formula, space group, functional, result
Tl3PO4, Pnma, ML-DFT-r2SCAN, theoretical minimum κL 0.343 W/m-K
CdTiO3, R-3, ML-r²SCAN+U shifted to the HSE06 gap, refractive index perpendicular to the c axis at 589 nm 2.27
C2 P1 Rh9 Sc3, P3̄m1, ML-DFT-r2SCAN, imaginary part of the interband dielectric function at 0.5 eV 30.0
Lu1 Na1 O8 S2, P3̄, ML-DFT-r2SCAN, volume 13.9 A^3/atom